Estimated by a model fitted to DFT

Task: estimate the ML-estimated r2SCAN+rVV10 result for a film of orthorhombic platinum digermanide (010) on orthorhombic Ru2Si(001).
Answer: ideal work of separation 2.96 J/m²

Task: estimate the ML-estimated r2SCAN+rVV10 result for I41/a CaWO4(001) on R-3c Ga2O3(01-12).
Answer: ideal work of separation 1.66 J/m²